According to ML-r2SCAN, a single Al ↔ In site swap in AlInPt (Pnma, #62) (charge: 0) has a formation energy of a close antisite pair of 0.55 eV. At the ML-r2SCAN level, Se and P on each other's sites in GdFe5P4Se (P213) (charge: 0) shows a formation energy of a close antisite pair of 0.91 eV. At the ML-r2SCAN level, a single Al ↔ Ni site swap in Al9BaNi2 (P6/mmm, #191) (charge: 0) shows a formation energy of a close antisite pair of 2.53 eV. At the ML-r2SCAN level, a single Si ↔ Ta site swap in Ge2N8Si2TaTi (P-6m2, #187) (charge: 0) shows a formation energy of a close antisite pair of 2.09 eV. According to ML-r2SCAN, a single Zn ↔ P site swap in GaOPZn (Pna21, #33) (charge: 0) has a formation energy of a close antisite pair of 2.83 eV. According to ML-r2SCAN, a single V ↔ P site swap in Mn2NiP2V (Pmc21, #26) (charge: 0) has a formation energy of a close antisite pair of 2.77 eV. At the ML-r2SCAN level, a single Al ↔ Ru site swap in AlRu (Pm-3m, #221) (charge: 0) shows a formation energy of a close antisite pair of 2.14 eV. At the ML-r2SCAN+rVV10 level, a single Bi ↔ Al site swap in Al2BiCa4LaS10 (F222, #22) (charge: 0) shows a formation energy of a close antisite pair of 1.37 eV. At the ML-r2SCAN level, a single Nb ↔ Mn site swap in MnNbSi (P4/nmm, #129) (charge: 0) shows a formation energy of a close antisite pair of 1.12 eV. According to ML-r2SCAN, Te and Zn on each other's sites in Zn5In2Te8 (I-4m2) (charge: 0) has a formation energy of a close antisite pair of 3.46 eV. At the ML-r2SCAN level, a single Ge ↔ Pd site swap in Ge3PdY (I4mm, #107) (charge: 0) shows a formation energy of a close antisite pair of 0.80 eV. According to ML-r2SCAN, Se and Bi on each other's sites in Ac3BiSe3 (R3c) (charge: 0) has a formation energy of a close antisite pair of 0.44 eV. At the ML-r2SCAN+U level, a single Mo ↔ Ti site swap in MoO6Sr2Ti (Pmmm, #47) (charge: 0) shows a formation energy of a close antisite pair of -0.04 eV. According to ML-r2SCAN, Ba and Al on each other's sites in BaAl2O4 (R-3m) (charge: 0) has a formation energy of a close antisite pair of 4.71 eV. At the ML-r2SCAN level, a single Ni ↔ Si site swap in BaNiSi (P-6m2, #187) (charge: 0) shows a formation energy of a close antisite pair of 1.34 eV. At the ML-r2SCAN level, Pd and Ag on each other's sites in Pd2Ag (Pnma) (charge: 0) shows a formation energy of a close antisite pair of 0.21 eV. According to ML-r2SCAN, a single B ↔ Rh site swap in B4Rh (Pnnm, #58) (charge: 0) has a formation energy of a close antisite pair of 2.72 eV. According to ML-r2SCAN+rVV10, a single Cr ↔ S site swap in CrIn2S4 (Imma, #74) (charge: 0) has a formation energy of a close antisite pair of 4.43 eV. According to ML-r2SCAN, a single Au ↔ Hg site swap in Au4Ba2Co7Fe3Hg4 (I4/mmm, #139) (charge: 0) has a formation energy of a close antisite pair of 0.00 eV. At the ML-r2SCAN level, a single Mg ↔ Ta site swap in MgO6Ta2 (Pnma, #62) (charge: 0) shows a formation energy of a close antisite pair of 1.53 eV. At the ML-r2SCAN level, a single Au ↔ Si site swap in Au8Si3Sr3 (Pnnm, #58) (charge: 0) shows a formation energy of a close antisite pair of 0.31 eV. At the ML-r2SCAN level, a single Hf ↔ Sn site swap in Cu2HfSn (Fm-3m, #225) (charge: 0) shows a formation energy of a close antisite pair of 1.58 eV. According to ML-r2SCAN, a single Sn ↔ Ga site swap in Ga5Mg4Sn (P4/m, #83) (charge: 0) has a formation energy of a close antisite pair of 0.01 eV. At the ML-r2SCAN level, a single Si ↔ Ti site swap in Si3Ti5 (P63/mcm, #193) (charge: 0) shows a formation energy of a close antisite pair of 4.32 eV. At the ML-r2SCAN level, Mn and Fe on each other's sites in MnFe4Ga (P-6) (charge: 0) shows a formation energy of a close antisite pair of -0.06 eV. According to ML-r2SCAN, As and K on each other's sites in KTiAs (P4/nmm) (charge: 0) has a formation energy of a close antisite pair of 3.35 eV. According to ML-r2SCAN, a single C ↔ V site swap in CV (Fm-3m, #225) (charge: 0) has a formation energy of a close antisite pair of 11.64 eV. At the ML-r2SCAN level, C and W on each other's sites in TaW2C3 (P63/mmc) (charge: 0) shows a formation energy of a close antisite pair of 12.11 eV. According to ML-r2SCAN, a single In ↔ Ga site swap in Ga7InO12 (P-1, #2) (charge: 0) has a formation energy of a close antisite pair of 0.18 eV. At the ML-r2SCAN level, a single S ↔ Na site swap in Na3S4Sb (P-421c, #114) (charge: 0) shows a formation energy of a close antisite pair of 2.73 eV. According to ML-r2SCAN, a single Al ↔ Pd site swap in AlPd3 (Pm-3m, #221) (charge: 0) has a formation energy of a close antisite pair of 0.92 eV. According to ML-r2SCAN, a single Fe ↔ Ge site swap in Fe6Ge4Zr (R-3m, #166) (charge: 0) has a formation energy of a close antisite pair of 1.99 eV.